Surrogate-model predictions

| Crystal | Method | Remark | Interfacial work of separation [J/m²] |
|---|---|---|---|
| film of Re(10-10) on MoB2(10-11) | surrogate r2SCAN+rVV10 | - | 5.4 |
| film of SrNbO3(010) on SrN2O6(100) | surrogate r2SCAN+rVV10 | this method failed a lab check: work of separation | 2.6 |
| film of InP(110) on Y3Al5O12(110) | surrogate r2SCAN+rVV10 | - | 1.2 |
| film of Li(110) on ThNiSn(100) | surrogate r2SCAN+rVV10 | this method failed a lab check: work of separation | 1.4 |